Estimates, from a fitted model

Columns: ML-estimated highest phonon frequency [cm⁻¹]; ML-estimated volume per atom [Å³]; ML-estimated bulk modulus B [GPa]
NaC$_{3}$ = 2337, 14.3, 38.9
Al$_{2}$TeO$_{6}$ = 854, 9.5, 232
Sr$_{4}$Cd$_{3}$P$_{6}$I$_{6}$O$_{13}$ = 922, 21, 34.1
Cs$_{3}$B$_{7}$O$_{12}$ = 1545, 14.1, 34.1
K3BiO8 = 786, 15.6, 32.9
VCoSO7 (P-1) = 1317, 12.4, 52
Cs$_{3}$Al$_{2}$Ni$_{2}$F$_{13}$ = 636, 15.4, 47.4
Sr$_{2}$InCoO$_{5}$ = 707, 14.3, 114
InCl3 = 309, 27, 13.4
AgCO = 1849, 13.6, 47.1
KLiF$_{3}$ = 455, 13.4, 32.7
Sm$_{4}$PdO$_{7}$ = 611, 14.0, 146
Ga$_{4}$C$_{3}$ = 746, 12.7, 141
PbNb(GeO$_{3}$)$_{3}$ = 973, 13.6, 85
CeMgSi2 = 394, 21, 79
Rb$_{9}$TbTe$_{6}$ = 137, 46, 15.4